These calculated values have been blurred a little, so none is exact

Calculations on a Si–Si defect pair (Si_Zn–Si_Zn) in wurtzite ZnO (P63mc) with approximate hybrid DFT (HSE06) (remark: Si_Zn–Si_Zn(+4) may not be converged) yield a binding energy Eb (energy cost of separating the pair) for EF = Ev + Eg/2 of -2.46 eV.
Calculations on a Ge–Y defect pair (Ge_Al–Y_Al) in wurtzite AlN (P63mc) with approximate hybrid DFT (HSE06) yield a binding energy Eb (energy cost of separating the pair) for Ge_Al (q = +1) + Y_Al (q = 0) → (Ge_Al–Y_Al) (q = +1) of 0.29 eV.